Surrogate-model predictions

ε-GaSe (0001) grown on tetragonal Bi$_{2}$O$_{2}$Se (101) by surrogate r²SCAN+rVV10 => work of separation 0.28 J/m²
wurtz-stannite Cu$_{2}$MgSiSe$_{4}$ (010) grown on trigonal La$_{2}$O$_{3}$ (0001) by surrogate r²SCAN+rVV10 => work of separation 0.73 J/m²